Learned estimates of DFT results (not first-principles results).

Calculations on a Sn(100) coating on ilmenite-structured MgTiO3(0001) with ML-r2SCAN+rVV10 with HSE06 band edges yield an electron injection barrier of 1.9 eV.

With ML-DFT (r2SCAN), we obtain for largely disordered W3Ba on amorphous Al2O3 (remark: a learned potential made the glass) an unrelaxed work of adhesion of 2.8 J/m2.